Machine-learning estimates, not calculations

estimated r²SCAN+rVV10 gives a Rh(111)/VC(110) (rock salt structure) stack (remark: this method has passed no lab check, and failed one on pairs that react) an interfacial work of separation of 5.05 J m-2.
estimated r²SCAN+rVV10 predicts that monoclinic TaSb2(10-1)/cubic PrPt2(111) has an interfacial work of separation of 2.28 J m-2.
estimated r²SCAN+rVV10 gives cubic Nb3Au(100)/orthorhombic V6Si5(010) an interfacial work of separation of 4.93 J m-2.
estimated r²SCAN+rVV10 predicts that cubic MgO(100)/cubic VFeSb(100) has an interfacial work of separation of 1.14 J m-2.
estimated r²SCAN+rVV10 gives rhombohedral CdCN2(01-12)/cubic TbNiSb(110) an interfacial work of separation of 1.16 J m-2.
estimated r²SCAN+rVV10 gives tetragonal Ir3Si(001)/orthorhombic ZrO2(100) (remark: this method failed a lab check: work of separation) an interfacial work of separation of 1.83 J m-2.
estimated r²SCAN+rVV10 gives hexagonal Sr(10-11)/rhombohedral RbDyO2(10-14) (remark: this method failed a lab check: work of separation) an interfacial work of separation of 0.87 J m-2.
estimated r²SCAN+rVV10 gives I41/amd ThCl4(101) on Cmcm KCuO2(010) an interfacial work of separation of 0.19 J m-2.
estimated r²SCAN+rVV10 gives Fm-3m Ag(111) on P-3m1 NiTe2(0001) an interfacial work of separation of 1.19 J m-2.
estimated r²SCAN+rVV10 gives hexagonal TaSi2(0001)/cubic ZnSe(110) (remark: this method failed a lab check: work of separation) an interfacial work of separation of 1.13 J m-2.
estimated r²SCAN+rVV10 predicts that CuZn(110) on Ti-ended CaTiO3(010) (orthorhombic perovskite structure) (remark: this method failed a lab check: a work of adhesion's change between two substrates) has an interfacial work of separation of 0.91 J m-2.
estimated r²SCAN+rVV10 gives cubic Pt(110)/orthorhombic Cs2S(001) (remark: this method failed a lab check: work of separation) an interfacial work of separation of 1.29 J m-2.